Machine-learning estimates for known or invented materials (not calculations):

Task: estimate the ML-HSE06 + spin-orbit coupling result for the junction between Al0.0625In0.9375As and In0.3125Al0.5Ga0.1875As on a (001) InP substrate (remark: this method failed a lab check).
Answer: Ec(In0.3125Al0.5Ga0.1875As) - Ec(In0.9375Al0.0625As) 0.63 eV

Q: What does ML-HSE06 + spin-orbit coupling give for GaAs0.5625Sb0.4375/In0.6875Ga0.3125As0.625Sb0.375 on GaSb(001) (remark: this method failed a lab check)?
A: The Ec(In0.6875Ga0.3125As0.625Sb0.375) - Ec(GaAs0.5625Sb0.4375) is -0.19 eV.

Task: estimate the ML-HSE06 + spin-orbit coupling result for In0.25Ga0.75As/In0.3125Al0.6875As on Al0.5625Ga0.4375Sb(001) (remark: this method failed a lab check).
Answer: Ec(In0.3125Al0.6875As) - Ec(In0.25Ga0.75As) 0.77 eV

Q: What does ML-HSE06 + spin-orbit coupling give for the junction between In0.9375Al0.0625As0.9375Sb0.0625 and Al0.5625In0.4375As on a (001) InP substrate (remark: this method failed a lab check)?
A: The Ec(In0.4375Al0.5625As) - Ec(In0.9375Al0.0625As0.9375Sb0.0625) is 0.70 eV.

Task: estimate the ML-HSE06 + spin-orbit coupling result for the junction between In0.5Ga0.5As0.5Sb0.5 and In0.0625Al0.9375As0.1875Sb0.8125 on a (001) GaSb substrate (remark: this method failed a lab check).
Answer: Ec(In0.0625Al0.9375As0.1875Sb0.8125) - Ec(In0.5Ga0.5As0.5Sb0.5) 0.93 eV

Task: estimate the ML-HSE06 + spin-orbit coupling result for the junction between Ga0.1875In0.8125As and In0.8125Al0.1875As0.25P0.75 on a (001) GaSb substrate (remark: this method failed a lab check).
Answer: Ec(In0.8125Al0.1875As0.25P0.75) - Ec(In0.8125Ga0.1875As) 0.57 eV

Q: What does ML-HSE06 + spin-orbit coupling give for the junction between GaSb0.5625As0.4375 and Cd0.5Hg0.5S on a (001) AlP0.0625Sb0.9375 substrate (remark: this method failed a lab check)?
A: The Ec(Hg0.5Cd0.5S) - Ec(GaAs0.4375Sb0.5625) is -0.54 eV.

Task: estimate the ML-HSE06 + spin-orbit coupling result for the junction between Ga0.125In0.875As and MgS on a (001) GaAs substrate (remark: this method failed a lab check).
Answer: Ec(MgS) - Ec(In0.875Ga0.125As) 1.19 eV